Estimated by a model fitted to DFT

Th (100) covered by Cs (100)
functional: ML-estimated r²SCAN+rVV10
work of separation: 0.44 J m-2

YGa2 (10-11) covered by LaMg2 (111)
functional: ML-estimated r²SCAN+rVV10
work of separation: 1.96 J m-2

TaO2 (101) covered by SrSn2As2 (0001)
functional: ML-estimated r²SCAN+rVV10
work of separation: 0.63 J m-2

Im-3m Ta(100) on Pbcm TlF(100)
functional: ML-estimated r²SCAN+rVV10
remark: this method failed a lab check: work of separation
work of separation: 1.04 J m-2

SrRuO3 (010) covered by LaCd (110)
functional: ML-estimated r²SCAN+rVV10
work of separation: 3.45 J m-2

MgAl2O4 (100) covered by Ti3AlN (110)
functional: ML-estimated r²SCAN+rVV10
remark: this method failed a lab check: work of separation
work of separation: 3.32 J m-2

Bi2O2Se (101) covered by Co2Al9 (001)
functional: ML-estimated r²SCAN+rVV10
remark: this method failed a lab check: work of separation
work of separation: 1.47 J m-2

TiGa3 (001) covered by Ni3C (10-14)
functional: ML-estimated r²SCAN+rVV10
work of separation: 3.85 J m-2

InSe (0001) [P63/mmc] covered by Nb3Si2 (100)
functional: ML-estimated r²SCAN+rVV10
remark: this method failed a lab check: work of separation
work of separation: 1.79 J m-2

BAs (110) covered by Ca (110)
functional: ML-estimated r²SCAN+rVV10
remark: this method failed a lab check: work of separation
work of separation: 1.85 J m-2

F-43m ZnTe(110) on R-3m RbLaS2(10-14)
functional: ML-estimated r²SCAN+rVV10
work of separation: 0.43 J m-2

GdScO3 (001) covered by Rh2P (100)
functional: ML-estimated r²SCAN+rVV10
remark: this method failed a lab check: work of separation
work of separation: 2.22 J m-2

Sb2Te3 (0001) covered by Pt2B (0001)
functional: ML-estimated r²SCAN+rVV10
remark: this method failed a lab check: work of separation
work of separation: 1.18 J m-2

BeSiN2 (100) covered by TiSi2 (001) [Fddd]
functional: ML-estimated r²SCAN+rVV10
remark: this method failed a lab check: work of separation
work of separation: 2.68 J m-2

Fe (110)/graphite-structured C (0001) interface
functional: ML-estimated r²SCAN+rVV10
remark: this method failed its lab check
work of separation: 0.62 J m-2

Pm-3m VRh3(111) on P63mc BeO(0001)B
functional: ML-estimated r²SCAN+rVV10
remark: this method failed a lab check: work of separation
work of separation: 1.77 J m-2